ML estimates for possibly hypothetical materials

Crystal  Space group  Theory  VB spin splitting [meV]
KCu2VTe4  No. 40  ML-r²SCAN + spin-orbit coupling  5.39
Li4As2Se6  No. 12  ML-r²SCAN + spin-orbit coupling  0.00
Rb2CeW3O12  No. 166  ML-r²SCAN + spin-orbit coupling  0.00
ordered Ba0.75Sr0.25MgF4  No. 8  ML-r²SCAN + spin-orbit coupling  0.69
Li2Ba2ZrS5  No. 12  ML-r²SCAN + spin-orbit coupling  0.00
C7HClKNO4  No. 14  ML-r²SCAN + spin-orbit coupling  0.00
RaPd(BO3)2  No. 166  ML-r²SCAN + spin-orbit coupling  0.00
InTeCl  No. 156  ML-r²SCAN + spin-orbit coupling  45.42
La3BO3P2  No. 62  ML-r²SCAN + spin-orbit coupling  0.00
FrZnAuS2  No. 67  ML-r²SCAN + spin-orbit coupling  0.00
ordered Rb0.25Cs0.5Li0.25H  No. 63  ML-r²SCAN + spin-orbit coupling  0.00
Sr2BiCoTi2O9  No. 158  ML-r²SCAN + spin-orbit coupling  1.19
TlCdO2Cl  No. 11  ML-r²SCAN + spin-orbit coupling  0.00
Mg2ZnCu6Ge3Te6S6  P42/n  ML-r²SCAN + spin-orbit coupling  0.03
BaMg3HgTe5  No. 198  ML-r²SCAN + spin-orbit coupling  1.85
C6H8Cl2N2La  P2/c  ML-r²SCAN + spin-orbit coupling  0.00
TlNbF6  No. 225  ML-r²SCAN + spin-orbit coupling  0.00
Li2SrThTe4  No. 10  ML-r²SCAN + spin-orbit coupling  0.00
NaTaSi2O7  Pc  ML-r²SCAN + spin-orbit coupling  0.00
C13H11BrN2O  P-1  ML-r²SCAN + spin-orbit coupling  0.00
Ge(BF4)2  No. 12  ML-r²SCAN + spin-orbit coupling  0.00
Mg2InAlO5  No. 63  ML-r²SCAN + spin-orbit coupling  0.00
Rb5CuP2  No. 194  ML-r²SCAN + spin-orbit coupling  0.00
CaScAgTe3  No. 11  ML-r²SCAN + spin-orbit coupling  0.00